Approximate values: calculated results with some random noise added.

Method: approximate HSE06; property: binding energy (positive if they attract) (between neutral defects); structure: Ca on Ga's site next to Mg on Ga's site in beta-Ga2O3 (C2/m); value: -0.32 eV.
Estimated segregation energy from the bulk for substitutional S on Si site 1 of plane 1, with 4 Si nearest neighbors, in sample 3 of an amorphous Ni0.50Si0.50 contact to Si (approximate HSE06+SOC): -2.00 eV.
Approximate HSE06 binding energy (positive if they attract) (As_Si(+1) + Ga_Si(-1) → As_Si–Ga_Si(0)) for As on Si's site next to Ga on Si's site in zinc-blende SiGe (F-43m, an ordered alloy) (remark: As_Si–Ga_Si(0) can rearrange into a lower defect): about 0.42 eV.
As for crystalline HfTi on amorphous ZrO2 with 2 O/nm² between them (remark: a learned potential made the glass), the unrelaxed work of separation with approximate r2SCAN comes out at 5.02 J/m².
The table lists the approximate HSE06 binding energy (positive if they attract) (between neutral defects) for the Sc_{Al}–H_{i} pair in wurtzite AlN as 0.2 eV.
The segregation energy from the bulk that approximate r²SCAN (VASP, unrelaxed, cells: 4, k points: 2) assigns to substitutional B on Si site 4 of plane 3, with 4 Si nearest neighbors, in sample 14 of an amorphous Ti0.50Si0.50 contact to Si is -0.76 eV.
The approximate HSE06+SOC electron barrier from the first layer into the second for Hg0.3125Zn0.1875Cd0.5Te/CdS0.0625Te0.9375 on Cd0.3125Mg0.6875Te(110) is -0.02 eV.
Going by approximate HSE06, the migration barrier (in all three dimensions) for migration of the Ca_{In}–V_{In} pair in bixbyite In2O3 (-4 charge state) (remark: The guest and the vacancy have formal charges of one sign, so they may repel, and be kept together only by the definition) should be about 1.86 eV.
[approximate dielectric-dependent hybrid+SOC] The electron barrier from the first layer into the second for the LaAl0.25Lu0.75O3/PbSnO3 heterojunction on a (001) PbSnO3 substrate (remark: this method failed a lab check: barrier for electrons) is -3.22 eV.
For the migration barrier (in all three dimensions) of migration of the Zn_{Y}–V_{Y} pair in bixbyite Y2O3 (-4 charge state) (remark: The guest and the vacancy have formal charges of one sign, so they may repel, and be kept together only by the definition), approximate HSE06 yields about 2.55 eV.
With approximate r²SCAN+rVV10, the unrelaxed work of separation for the ZrSiS/HfS2 monolayer contact is 0.05 J/m².
In approximate r²SCAN+rVV10 with HSE06 band edges, the hole barrier associated with F-43m ScAuSn(110) contacted by Fd-3m LaRu2(110) (remark: this method failed a lab check: a barrier's change between two metals on one substrate) is -0.1 eV.
For the In0.5Al0.5As0.8125Sb0.1875/In0.0625Al0.875Ga0.0625As heterojunction on a (110) InP substrate, the hole barrier from the first layer into the second at the approximate HSE06+SOC level of theory is about 0.6 eV.
